Compound  Symmetry  Functional  Remark  Result
CaSbO<sub>2</sub>Br  P2<sub>1</sub>/m, monoclinic  ML-r2SCAN+rVV10  -  effective mass (holes) 1.33 m0
CaPb<sub>2</sub>O<sub>18</sub>  Cmmm, orthorhombic  ML-r²SCAN  -  r2SCAN plasma frequency 1.02 eV
Al3Sc(111) on Ta2O5(110) (B-type pentoxide structure)  -  ML-r2SCAN+rVV10  this method failed a lab check  ideal work of separation 1.23 J/m²
CrZn<sub>6</sub>Ag  P2<sub>1</sub>/m, monoclinic  ML-r²SCAN  -  unscreened plasma frequency 4.51 eV